Crystal & Space group & Method & Remark & Result \\
\hline
AcCl$_3$ in bilayer form & - & ML-r2SCAN+rVV10 & this method failed a lab check & work of separation 0.29 J/m² \\
single-layer GaTe contacted by Pb(100) & - & ML-r2SCAN+rVV10 with HSE06 band edges & this method failed a lab check & electron barrier 0.5 eV \\
tetragonal Ga$_2$N$_4$SiZn (120) surface & I$\bar{4}$, #82 & ML-GGA-PBEsol & - & surface energy 2.4 J/m² \\
trigonal AsB$_3$Se$_2$ & P$\bar{3}$m1, #164 & ML-r2SCAN+rVV10 & - & shear modulus 44 GPa \\